Estimated by a model fitted to DFT

| Compound | Method | Remark | Work of separation per unit area [J m-2] |
|---|---|---|---|
| pentatitanium trisilicide (10$\bar{1}$0)/VTc(110) | ML-predicted r²SCAN+rVV10 | - | 5.5 |
| orthorhombic strontium zirconate (001)/zinc phosphide (100) | ML-predicted r²SCAN+rVV10 | - | 1.2 |
| YRh$_2$(100)/SrPd$_2$(100) | ML-predicted r²SCAN+rVV10 | - | 3.6 |
| Ti$_5$Al$_2$C$_3$(0001)/scandium monogermanide (111) | ML-predicted r²SCAN+rVV10 | - | 3.2 |
| hafnium diboride (10$\bar{1}$1)/tantalum(100) | ML-predicted r²SCAN+rVV10 | - | 4.1 |
| nickel monosilicide (111)/Ni$_3$Sn$_4$(001) | ML-predicted r²SCAN+rVV10 | - | 2.8 |
| I-42m Zr3GeO8(001) on Pmc21 ScAlN2(010) [wurtzite (10-10)] | ML-predicted r²SCAN+rVV10 | - | 2.1 |
| nickel germanide (001)/technetium(0001) | ML-predicted r²SCAN+rVV10 | - | 3.3 |
| cadmium(0001)/barium orthotitanate (010) | ML-predicted r²SCAN+rVV10 | this method failed a lab check: work of separation | 0.6 |
| yttrium sulfide (10$\bar{1}$)/barium zinc oxysulfide (010) | ML-predicted r²SCAN+rVV10 | - | 0.9 |
| niobium disilicide (0001)/LiAlSi(100) | ML-predicted r²SCAN+rVV10 | this method failed a lab check: work of separation | 2.5 |
| P6/mmm ThNi2(10-11) on C2 Ni5Ge3(110) | ML-predicted r²SCAN+rVV10 | - | 3.2 |